Estimates, from a fitted model

Li1.88Cs0.12YDyF8; ML-estimated thermal conductivity; 2.48 W/(m K)
AgB3P2S10; ML-estimated thermal conductivity; 2.06 W/(m K)
NaVSe2; ML-estimated thermal conductivity; 3.24 W/(m K)